Machine-learning estimates, not calculations

With estimated HSE06, we obtain for a complex of W replacing a Hf atom and a Zr atom occupying a Hf site in o-HfO2 (Pca21) (remark: shallow levels aren't counted) a transition level above valence band (-3/-4) of 5.4 eV.

With ML-predicted HSE06, we obtain for interstitial H beside N substituting for O in rutile TiO2 (P42/mnm) (remark: shallow levels aren't counted) a location of ε(+6/0) above the valence band edge of 1.49 eV.

Calculations on Re at a site normally held by Zr in the first coordination shell of the Te_O substitutional defect in monoclinic ZrO2 with ML-predicted HSE06 (remark: shallow levels aren't counted) yield an energy of the -2/-3 transition above the valence band top of 5.04 eV.

Calculations on a nearest-neighbor pair of a niobium atom occupying a gallium site and a Mg_Ga substitution in monoclinic Ga2O3 with ML-predicted HSE06 (remark: shallow levels aren't counted) yield a transition level above valence band (+1/0) of 3.26 eV.

With surrogate HSE06, we obtain for sulfur at the carbon position next to vanadium at the carbon position in 4H-SiC (P6₃mc) (remark: shallow levels aren't counted) a charge-state transition level (+1/+2) referenced to the VBM of 1.74 eV.